Np2O7Rb2Sr [I4/mmm], neutral vacancy on the Rb sublattice, μ_Rb at the Rb-rich limit by ML-r²SCAN => formation energy 2.97 eV